Neural-network predictions for possibly hypothetical materials (not first-principles results).

When TiC on GaSb(001) is calculated with ML-r2SCAN, the interfacial energy is 1.08 J m⁻². We ran ML-r2SCAN on the (001) face of orthorhombic ZnAlSbTe (Pmc2_1) (from the bulk band edges) and found that its VBM depth below vacuum is 5.02 eV. When the SrZrO3/PbTiO3 heterojunction on KTaO3(001) is calculated with an ML model of a dielectric-dependent hybrid + SOC (remark: this method failed a lab check), the valence band lineup (first layer measured from the second layer) is -1.58 eV. When the Si3Ge/a-La0.8Y0.2O1.29N0.14 interface is calculated with ML-r2SCAN with hybrid band edges (remark: a learned potential made the glass; this method failed a lab check), the CBO (insulator minus the semiconductor) is 1.54 eV. We ran an ML model of a learned potential on amorphous aluminum tantalum oxide (Al0.61Ta0.39O1.89) and found that its volumetric mass density is 5.11 g/cm3. We ran ML-HSE06 + SOC on the AlGaP (Al content 75%)/InAlP (In content 37.5%) heterojunction on ZnS(110) (remark: this method failed a lab check) and found that its valence band lineup (first layer measured from the second layer) is -0.29 eV. When the ZrCr2/BP(110) contact is calculated with ML-r2SCAN with HSE06 band edges (remark: this method failed a lab check), the electron injection barrier is 1.12 eV. We ran ML-HSE06 on trigonal LiMg3Be7BAs8 (P3m1) and found that its estimated energy band gap is 0.81 eV. We ran ML-r2SCAN+rVV10 on Fr2Na3Br5 (C2/m) and found that its estimated energy band gap is 4.42 eV. When monolayer GeS on Os(0001) is calculated with ML-r2SCAN+rVV10, the unrelaxed W_sep is 2.40 J m⁻². We ran ML-r2SCAN on triclinic nickel niobium oxide (NiNbO3) (P-1) (remark: without LO-TO splitting) and found that its top zone-centre optical mode is 727 cm⁻¹. When amorphous zirconium bismuth tantalum oxide (Zr0.48Bi0.35Ta0.17O1.91) is calculated with ML-r2SCAN (remark: a learned potential made the glass), the ε_s is 24.9. We ran ML-r2SCAN on rhombohedral calcium palladium platinum phosphide (Ca2Pd2Pt6P) (R3m) and found that its unscreened plasma frequency is 3.56 eV. When a neutral Se vacancy in KCd2InSe4 (I-42m) (Se-rich) is calculated with ML-r2SCAN+rVV10, the energy of formation is 2.50 eV. We ran ML-r2SCAN+rVV10 on tetragonal CdGeAs2(101)/monoclinic As2Te3(100) (remark: this method failed a lab check) and found that its work of separation (WoS) is 0.32 J m⁻². We ran ML-r2SCAN+rVV10 on amorphous silicon titanium boron aluminum oxide (Si0.64Ti0.16B0.11Al0.09O1.9) (remark: a learned potential made the glass) and found that its Young modulus is 61 GPa. We ran ML-r2SCAN+rVV10 on rhombohedral sodium barium uranium sulfide (NaBa3US6) (R-3c) and found that its E_f is -2.15 eV/atom. We ran ML-r2SCAN with hybrid band edges on amorphous Al0.9La0.1O1.5 on monolayer WS2 (remark: a learned potential made the glass; this method failed a lab check) and found that its CBO (insulator minus the semiconductor) is 2.18 eV. When Cu6Ge2CO12 (P212121) is calculated with ML-r2SCAN+U+rVV10, the shear modulus G is 35.5 GPa. When trigonal manganese gold arsenide (MnAuAs2) (P-3m1) is calculated with ML-r2SCAN, the shear modulus G is 23.0 GPa. When orthorhombic RaMoO3Br2 (Pmn2_1) is calculated with ML-HSE06, the static dielectric constant is 10.6. We ran ML-r2SCAN+rVV10 on amorphous Ir63Ge37 oxide (remark: a learned potential made the glass) and found that its volumetric mass density is 6.73 g/cm3. When ScInCuPt7 (P4/mmm) is calculated with ML-r2SCAN (remark: without LO-TO splitting), the top zone-centre optical mode is 236 cm⁻¹. We ran ML-r2SCAN on the Sc/6H-SiC(000-1) contact and found that its interfacial energy is -1.02 J m⁻².